We used a machine-learned model to estimate what the named method would give for every value below; these are not calculations or measurements. Some random noise has been added.

Note that the estimated r2SCAN relaxed separation energy per unit area for the Na(110)/BaO(001) (rock salt structure) stack with 3.3 F atoms per square nanometre between the layers (remark: not checked against measurements) is 0.50 J/m².
With exchange and correlation described by estimated r2SCAN+rVV10, the work of separation after relaxation for an interface holding N at 8.7 atoms per nm² between Ru(0001) and rock salt-type SrO(001) (remark: this method failed a lab check: a work of adhesion's change between two substrates) is 0.8 J/m2.
According to estimated r2SCAN+rVV10, the relaxed separation work for an overlayer of Au(111) on zinc blende-type SiC(110) with 4.3e14 atoms/cm² of B at the buried interface (remark: this method failed its lab check) equals 2.6 J/m².
Going by estimated r2SCAN, the relaxed separation work (lower of the values for leaving the impurity on the film or on the substrate) for rock salt-type TiN(110) covered first with O at a coverage of 1.06 ML and then with In(101) (remark: not checked against measurements) should be 1.2 J/m2.
Note on an interface holding 5.3 S atoms per square nanometre between Ca(111) and C-ended WC(0001) (tungsten carbide structure) (remark: not checked against measurements): work of separation (relaxed separated slabs minus the joined interface, per unit area, with the impurity on its preferred side) with estimated r2SCAN is 2.8 J/m².
